Machine-learning estimates, not calculations

C2/m Gd3BiO3(100) on I41/a SrZnF4(001) was studied in estimated r2SCAN+rVV10, where its work of separation equals 1.2 J/m². a RuAl(110) coating on V-ended V<sub>2</sub>AlC(0001) was studied in estimated r2SCAN+rVV10 (remark: this method has passed no lab check, and failed one on pairs that react), where its work of separation equals 5.22 J/m². Within estimated r2SCAN+rVV10, C2/m TaSb2(10-1) on Pm-3m Po(100) is found to have a work of separation of 0.61 J/m². CoGe(100) on top of HfW<sub>2</sub>(111) was studied in estimated r2SCAN+rVV10, where its work of separation equals 4.48 J/m². Nb<sub>2</sub>C(201) on top of ThN(111) was studied in estimated r2SCAN+rVV10, where its work of separation equals 3.34 J/m². Nb<sub>3</sub>Al<sub>2</sub>C(100) on top of AgYTe<sub>2</sub>(001) was studied in estimated r2SCAN+rVV10 (remark: this method failed a lab check: work of separation), where its work of separation equals 1.75 J/m². Within estimated r2SCAN+rVV10, Ti<sub>3</sub>Al(20-21) on top of ScGe(111) is found to have a work of separation of 3.17 J/m². YZn(100) on top of PtP<sub>2</sub>(100) was studied in estimated r2SCAN+rVV10 (remark: this method failed a lab check: work of separation), where its work of separation equals 3.38 J/m².